- Bi<sub>3</sub>Co gate electrode on amorphous SiO<sub>2</sub>: ML-DFT-r2SCAN (remark: a learned potential made the glass) W<sub>sep</sub> (unrelaxed) 0.0 J/m^2
- GaHfSe<sub>3</sub> [P-3m1, #164]: ML-r2SCAN+rVV10 m<sub>e</sub>* 0.5 mₑ
- amorphous SiO<sub>2</sub>/HfO<sub>2</sub> stack with an oxide layer whose cations are 75% actinium and 25% praseodymium: ML-DFT-r2SCAN (remark: a learned potential made the glass; this method failed a lab check; the HfO2 is largely crystalline) threshold voltage shift -0.60 V
- Fm-3m Pt(100) on P-4m2 InGaP2(112) [zincblende (110)]: ML-r2SCAN+rVV10 (remark: this method failed a lab check) work of separation W<sub>sep</sub> 3.4 J/m^2
- InAlAs (In fraction 0.125)/In<sub>0.1875</sub>Al<sub>0.8125</sub>As<sub>0.4375</sub>P<sub>0.5625</sub> heterostructure on a (001) InP substrate: ML-HSE06 + SOC (remark: this method failed a lab check) valence band lineup (In<sub>0.125</sub>Al<sub>0.875</sub>As measured from In<sub>0.1875</sub>Al<sub>0.8125</sub>As<sub>0.4375</sub>P<sub>0.5625</sub>) 0.1 eV
- Pnma NaMgF3(001) on Fm-3m BaO(100): ML-r2SCAN+rVV10 (remark: this method failed a lab check) work of separation W<sub>sep</sub> 0.5 J/m^2
- ferroelectric orthorhombic O<sub>2</sub>Zr, Cl dopant on an O site: an ML model of the study of a defect (r2SCAN, against HSE06's band edges) (remark: further charges may be stable) defect formation energy at mid-gap under the most favorable growth conditions 0.9 eV
- Fe5Si3 on Si(001), with segregated Zr: ML-DFT-r2SCAN interfacial energy σ 1.3 J/m^2
- SrSnxGe1−xO3 (x = 0.75)/BiAlxSc1−xO3 (x = 0.25) on La0.5Bi0.5Ga0.75In0.25O3(001): an ML model of a dielectric-dependent hybrid + SOC (remark: this method failed a lab check) conduction band lineup (BiAl<sub>0.25</sub>Sc<sub>0.75</sub>O<sub>3</sub> measured from SrSn<sub>0.75</sub>Ge<sub>0.25</sub>O<sub>3</sub>) 0.7 eV
- AsLa<sub>6</sub>P<sub>2</sub>Te<sub>3</sub> [C2/m, #12]: ML-r2SCAN+rVV10 estimated electronic band gap 0.0 eV
- Pd(001) on ThO2(111) (fluorite structure): ML-r2SCAN+rVV10 with HSE06 band edges Schottky barrier height for electrons 3.1 eV
- F<sub>6</sub>MgPbV [P2<sub>1</sub>, #4]: ML-r2SCAN+U hole effective mass 34 mₑ
- Ga<sub>21</sub>O<sub>46</sub>Sc<sub>8</sub>Ta [I23, #197]: ML-r2SCAN+rVV10 estimated electronic band gap 3.9 eV
- non-crystalline Hf<sub>22.2</sub>La<sub>11.3</sub>Zr<sub>1.8</sub>O<sub>64.8</sub>: ML-r2SCAN+rVV10 (remark: a learned potential made the glass) per-atom formation energy -3.8 eV per atom
- Cu(001) in contact with Ta-ended Ta<sub>2</sub>AlC(0001): ML-r2SCAN+rVV10 (remark: this method failed a lab check) work of separation W<sub>sep</sub> 4.5 J/m^2
- Si<sub>3</sub>Ta<sub>4</sub> [Pnma, #62]: ML-DFT-r2SCAN (remark: without LO-TO splitting) highest Γ-point phonon frequency 455 1/cm
- BaTiO<sub>3</sub>/SrHfO<sub>3</sub> heterostructure on a (001) SrTiO<sub>3</sub> substrate: an ML model of a dielectric-dependent hybrid + SOC (remark: this method failed a lab check) valence band lineup (BaTiO<sub>3</sub> measured from SrHfO<sub>3</sub>) 0.8 eV
- tetragonal SrO<sub>2</sub>(001) on orthorhombic Ca<sub>3</sub>AsN(110): ML-r2SCAN+rVV10 with HSE06 band edges valence band lineup (SrO<sub>2</sub> measured from Ca<sub>3</sub>AsN) -3.3 eV
- As<sub>16</sub>BaGa<sub>7</sub>In<sub>7</sub>Pb(001) surface [C2, #5]: ML-DFT-r2SCAN surface energy 0.6 J/m^2
- non-crystalline Zn<sub>19.7</sub>In<sub>17.1</sub>Sn<sub>6</sub>O<sub>57.3</sub>: ML-r2SCAN+rVV10 (remark: a learned potential made the glass) per-atom formation energy -1.7 eV per atom
- Ir(001) on Ca-ended CaTiO3(010) (orthorhombic perovskite structure): ML-r2SCAN+rVV10 (remark: this method failed a lab check) work of separation W<sub>sep</sub> 1.4 J/m^2
- Cl<sub>18</sub>N<sub>2</sub>O<sub>16</sub> [P-1, #2]: ML-r2SCAN+rVV10 m<sub>e</sub>* 6 mₑ
- non-crystalline Te<sub>19.5</sub>Y<sub>14.4</sub>La<sub>2.2</sub>O<sub>63.9</sub>: an ML model of a learned potential specific mass 4.9 g/cm3
- K<sub>3</sub>P<sub>2</sub>S<sub>8</sub>Sm(001) surface [P2<sub>1</sub>, #4], from the bulk band edges: ML-DFT-HSE06 (remark: 4f levels left out) ionization potential (IP) 5.3 eV